Output of a DFT surrogate for possibly hypothetical materials (not simulated directly):

crystal; space group; case; theory; remark; result
GeEuF7; Pca2_1, #29; -; ML-r²SCAN; -; predicted E_gap 0.84 eV
Ti4P3 deposited on Ge(100); -; -; ML-r²SCAN with HSE06 band edges; this method failed a lab check; Φ_Bn 0.56 eV
Zr2Nb2MoWS10; P-1, #2; -; ML-r²SCAN and r²SCAN+rVV10; -; ε_s 19.4
Ta6Ti4AlCr16; P4/n, #85; -; ML-r²SCAN; -; formation enthalpy 0.06 eV/atom
glassy Te0.51S0.42Ge0.04Se0.03; -; -; ML-r²SCAN with HSE06's shift; "a learned potential made the glass; this method failed a lab check"; predicted Tauc-plot optical bandgap 0.74 eV
glassy S0.75Si0.13As0.12; -; -; an ML model of a learned potential; -; dens. 2.09 g/cm3
RbInSO3·2H2O; Cm, #8; -; ML-r²SCAN; -; high-frequency dielectric constant 2.74
glassy Se0.63Ge0.19Te0.18; -; -; ML-r²SCAN with HSE06's shift; "a learned potential made the glass; this method failed a lab check"; predicted Tauc-plot optical bandgap 1.33 eV
fcc copper; -; dilute Zr dopant; ML-r²SCAN; -; enthalpy of dissolution of the solute from its elemental form 0.72 eV
La3Ir/amorphous HfSiO4 stack; -; -; ML-r²SCAN; "a learned potential made the glass; this method failed a lab check"; EWF 3.70 eV
magnesium selenide; Pnma, #62; -; ML-r²SCAN+rVV10; -; effective mass of holes 0.97 m_e
CaMgBe4P4; I-4m2; at 300 K; ML-r²SCAN; -; lattice thermal conductivity κ_l in the absence of isotopic disorder 7.8 W/mK
Li3In7Te5S8; R-3m, #166; -; ML-r²SCAN+rVV10; -; G 18.2 GPa
CsKPdH2; I4mm; -; ML-r²SCAN; -; formation enthalpy -0.25 eV/atom
Sr2Ir4AlSi3; P4mm, #99; -; ML-r²SCAN; -; G 78 GPa
junction between InxAl1−xAs (x = 0.125) and AlP1−xSbx (x = 0.625) grown on InP(001); -; -; ML-HSE06 + spin-orbit coupling; this method failed a lab check; hole barrier from In0.125Al0.875As into AlP0.375Sb0.625 -0.39 eV